ML estimates for possibly hypothetical materials:

We ran ML-r2SCAN with HSE06 band edges on Sc/β-Ga$_2$O$_3$(100) (remark: this method failed a lab check) and found that its n-type SBH is 0.06 eV.